Estimated by a model fitted to DFT

Crystal & Symmetry & System & Theory & Result \\
\hline
alpha-quartz SiO2 & P3221 & vacancy of O next to interstitial Na & ML-predicted HSE06 hybrid DFT & pairing energy for $\mathrm{Va_{O}}$[0] + $\mathrm{Na_{i}}$[0] → ($\mathrm{Va_{O}}$–$\mathrm{Na_{i}}$)[0] (energy released on pairing) 1.35 eV \\
4H-silicon carbide & - & complex formed by a N interstitial defect and a Na interstitial defect & ML-estimated HSE06 hybrid DFT & pairing energy for $\mathrm{N_{i}}$[1+] + $\mathrm{Na_{i}}$[1+] → ($\mathrm{N_{i}}$–$\mathrm{Na_{i}}$)[2+] (energy released on pairing) 0.07 eV \\
zinc-blende AlAs & F-43m & C on As's site next to Sr on Al's site & surrogate HSE06 hybrid DFT & pairing energy for $\mathrm{C_{As}}$[1-] + $\mathrm{Sr_{Al}}$[0] → ($\mathrm{C_{As}}$–$\mathrm{Sr_{Al}}$)[1-] (energy released on pairing) 0.55 eV \\
α-Al2O3 & R-3c & Be on Al's site next to C on Al's site & ML-predicted HSE06 hybrid DFT & pairing energy for $\mathrm{Be_{Al}}$[1+] + $\mathrm{C_{Al}}$[1+] → ($\mathrm{Be_{Al}}$–$\mathrm{C_{Al}}$)[2+] (energy released on pairing) 1.14 eV \\
wurtzite GaN & P63mc & Ca on Ga's site next to interstitial Na & ML-predicted HSE06 hybrid DFT & pairing energy for E$_F$ at the VBM (energy released on pairing) 0.28 eV \\
h-boron nitride & - & complex formed by As at the N position and antisite B on the N sublattice & ML-predicted HSE06 hybrid DFT & pairing energy for $\mathrm{As_{N}}$[0] + $\mathrm{B_{N}}$[2-] → ($\mathrm{As_{N}}$–$\mathrm{B_{N}}$)[2-] (energy released on pairing) 0.73 eV \\
β-gallium(III) oxide & C2/m & complex formed by Ti at the Ga position and a F interstitial defect & ML-HSE06 hybrid DFT & pairing energy for $\mathrm{Ti_{Ga}}$[0] + $\mathrm{F_{i}}$[1-] → ($\mathrm{Ti_{Ga}}$–$\mathrm{F_{i}}$)[1-] (energy released on pairing) 0.32 eV \\
diamond cubic Si & Fd-3m & interstitial Ni next to interstitial vanadium (V, which isn't a vacancy) & estimated HSE06 hybrid DFT & pairing energy for $\mathrm{Ni_{i}}$[0] + $\mathrm{vanadium_{i}}$[2+] → ($\mathrm{Ni_{i}}$–$\mathrm{vanadium_{i}}$)[2+] (energy released on pairing) 0.19 eV \\